Machine-learning estimates, not calculations

With ML-predicted r²SCAN+rVV10, we obtain for the Pd2B(110) [Pnnm]/TaN(10-10) [P-6m2] interface an ideal work of separation (W_sep) of 1.54 J/m². Calculations on the ScRh3(100) [Pm-3m]/BaO(100) [Fm-3m] interface with ML-predicted r²SCAN+rVV10 (remark: this method failed a lab check: work of separation) yield an ideal work of separation (W_sep) of 1.88 J/m². With ML-predicted r²SCAN+rVV10, we obtain for the CaHI(001) [P4/nmm]/KH(100) [Fm-3m] interface an ideal work of separation (W_sep) of 0.18 J/m². Calculations on the Ni5Ge3(100) [C2]/TlBr(110) [Pm-3m] interface with ML-predicted r²SCAN+rVV10 (remark: this method failed a lab check: work of separation) yield an ideal work of separation (W_sep) of 1 J/m². Calculations on I41md NbAs(001) on P-3m1 HfTe2(0001) with ML-predicted r²SCAN+rVV10 yield an ideal work of separation (W_sep) of 1.88 J/m². With ML-predicted r²SCAN+rVV10, we obtain for the Pt2B(0001) [P6_3/mmc]/Bi2O2Te(101) [I4/mmm] interface (remark: this method failed a lab check: work of separation) an ideal work of separation (W_sep) of 1.61 J/m². With ML-predicted r²SCAN+rVV10, we obtain for the TiW(100) [Fd-3m] [bcc (100)]/NbN(10-10) [P-6m2] interface an ideal work of separation (W_sep) of 3.73 J/m². Calculations on the Mg(0001) [P6_3/mmc]/TiSb2(101) [I4/mcm] interface with ML-predicted r²SCAN+rVV10 yield an ideal work of separation (W_sep) of 1.37 J/m². With ML-predicted r²SCAN+rVV10, we obtain for the LaBi(100) [Fm-3m]/TaSi2(10-10) [P6_422] interface an ideal work of separation (W_sep) of 1.81 J/m². With ML-predicted r²SCAN+rVV10, we obtain for the Ti3O(0001) [P-31c]/V2GaC(0001) [P6_3/mmc] interface an ideal work of separation (W_sep) of 5.22 J/m². With ML-predicted r²SCAN+rVV10, we obtain for the Ag(100) [Fm-3m]/YNiSb(110) [F-43m] interface (remark: this method failed a lab check: work of separation) an ideal work of separation (W_sep) of 1.8 J/m². With ML-predicted r²SCAN+rVV10, we obtain for the PdSi(011) [Pnma]/Cs2P3(111) [Fmmm] interface (remark: this method failed a lab check: work of separation) an ideal work of separation (W_sep) of 0.74 J/m². With ML-predicted r²SCAN+rVV10, we obtain for the Mo2GaC(10-12) [P6_3/mmc]/Nb5B6(010) [Cmmm] interface an ideal work of separation (W_sep) of 4.21 J/m². With ML-predicted r²SCAN+rVV10, we obtain for the In(110) [I4/mmm]/KLaTe2(01-12) [R-3m] interface (remark: this method failed a lab check: work of separation) an ideal work of separation (W_sep) of 0.49 J/m². Calculations on the ScNi2(110) [Fd-3m]/MgPd(100) [Pm-3m] interface with ML-predicted r²SCAN+rVV10 yield an ideal work of separation (W_sep) of 3.57 J/m². With ML-predicted r²SCAN+rVV10, we obtain for P6/mmm YB2(10-11) on Pm-3n Mo3Ge(100) an ideal work of separation (W_sep) of 3.69 J/m². Calculations on I4/mmm Rb2CaH4(001) on Fm-3m Na2Te(111) with ML-predicted r²SCAN+rVV10 yield an ideal work of separation (W_sep) of 0.32 J/m². With ML-predicted r²SCAN+rVV10, we obtain for the YNbO4(010) [C2/c]/TeO3(01-12) [R-3c] interface an ideal work of separation (W_sep) of 0.96 J/m². With ML-predicted r²SCAN+rVV10, we obtain for the Rh(111) [Fm-3m]/ZrNi3(0001) [P6_3/mmc] interface an ideal work of separation (W_sep) of 5.22 J/m². With ML-predicted r²SCAN+rVV10, we obtain for the Xe(100) [Fm-3m]/KMgH3(110) [Pm-3m] interface an ideal work of separation (W_sep) of 0.17 J/m². With ML-predicted r²SCAN+rVV10, we obtain for the Ag4SiO4(101) [P4_2/n]/BaSe3(101) [P-42_1m] interface an ideal work of separation (W_sep) of 1.25 J/m². With ML-predicted r²SCAN+rVV10, we obtain for the TiB2(10-12) [P6/mmm]/SrS2(100) [I4/mcm] interface (remark: this method failed a lab check: work of separation) an ideal work of separation (W_sep) of 3.2 J/m². With ML-predicted r²SCAN+rVV10, we obtain for the TbZn(100) [Pm-3m]/Gd2Ti2O7(100) [Fd-3m] interface (remark: this method failed a lab check: work of separation) an ideal work of separation (W_sep) of 2.14 J/m². With ML-predicted r²SCAN+rVV10, we obtain for P2/c InNbO4(010) on Pm-3m CsPbF3(110) an ideal work of separation (W_sep) of 0.82 J/m². Calculations on the AuSn4(001) [Ccce]/MnTe(10-10) [P6_3/mmc] interface with ML-predicted r²SCAN+rVV10 (remark: this method failed a lab check: work of separation) yield an ideal work of separation (W_sep) of 0.7 J/m². With ML-predicted r²SCAN+rVV10, we obtain for the Ag(100) [Fm-3m]/Ge(111) [Fd-3m] interface (remark: this method failed a lab check: work of separation) an ideal work of separation (W_sep) of 1.93 J/m². With ML-predicted r²SCAN+rVV10, we obtain for Fd-3m YIr2(111) on R-3c GaF3(01-12) (remark: this method failed a lab check: work of separation) an ideal work of separation (W_sep) of 2.41 J/m². Calculations on the NaF(100) [Fm-3m]/Ag2SO4(011) [Fddd] interface with ML-predicted r²SCAN+rVV10 yield an ideal work of separation (W_sep) of 0.46 J/m². With ML-predicted r²SCAN+rVV10, we obtain for P6/mmm ThNi2(10-10) on Pnma Pd3B(001) an ideal work of separation (W_sep) of 3.38 J/m². With ML-predicted r²SCAN+rVV10, we obtain for the Li(110) [Im-3m]/AlNbO4(001) [C2/m] interface (remark: this method failed a lab check: work of separation) an ideal work of separation (W_sep) of 1.14 J/m². With ML-predicted r²SCAN+rVV10, we obtain for the TlBiTe2(01-12) [R-3m]/MgB9N(0001) [R-3m] interface an ideal work of separation (W_sep) of 1.06 J/m². With ML-predicted r²SCAN+rVV10, we obtain for the HoN(100) [Fm-3m]/Sr4As2O(001) [I4/mmm] interface an ideal work of separation (W_sep) of 0.8 J/m².